Properties predicted by machine learning for known or invented materials (not simulated directly):

[ML-HSE06 + spin-orbit coupling] interface of GaSb with MgSe on a (001) InAs substrate (remark: this method failed a lab check): electron barrier from the first layer into the second layer = 0.27 eV
[an ML model of a dielectric-dependent hybrid + spin-orbit coupling] YScO3/PbHf0.5Sn0.5O3 on LaInO3(001) (remark: this method failed a lab check): hole barrier from the first layer into the second layer = -0.53 eV